At the ML-r2SCAN+rVV10 with HSE06 band edges level, R-3m MoB2(10-11) on P42/mmc PtS(101) (remark: this method failed a lab check) shows an Ec − EF at the interface of 0.76 eV.
According to ML-r2SCAN+rVV10 with HSE06 band edges, Fm-3m Ag(100) on R-3m Ba2PCl(10-14) (remark: this method failed a lab check) has an Ec − EF at the interface of 0.49 eV.